Approximate values from a learned model for known or invented materials (not simulated directly):

Calculations on orthorhombic MgGaNOF6 (Ima2) with ML-r²SCAN yield an electron band mass of 16 mₑ.
With an ML model of the study of a defect (r²SCAN+rVV10, against HSE06's band edges), we obtain for the Rb_i defect in monoclinic MgHg2Te3 (magnesium mercury telluride) (Cc) (remark: further charges may be stable) a defect formation energy at mid-gap under the most favorable growth conditions of 1.3 eV.
Calculations on Tl on Mg's site in Ba2Mg(BO3)2 (R-3m) (in the growth that favours it most) with ML-r²SCAN with HSE06 band edges (remark: further charges may be stable) yield a formation energy with the Fermi level at midgap of 1.1 eV.
With ML-r²SCAN, we obtain for a film of largely disordered BaW on HfO2 (remark: a learned potential made the glass; this method failed a lab check) a WF_eff of 3.3 eV.
Calculations on triclinic MgAl2Si3O10 (P-1) with ML-r²SCAN yield an ε_elec from r2SCAN of 2.7.
With ML-r²SCAN with HSE06's shift, we obtain for a-GeSiSbS (atomic ratio Ge:Si:Sb:S = 24:6:37:33) (remark: a learned potential made the glass; this method failed a lab check) a predicted Tauc optical gap of 0.5 eV.
Calculations on a (001)-oriented orthorhombic LiGaGeO4 surface (Imma) with ML-r²SCAN yield a surface energy per unit area of 1.2 J m⁻².
Calculations on amorphous La53In47 oxide with ML-r²SCAN+rVV10 (remark: a learned potential made the glass) yield an E of 85 GPa.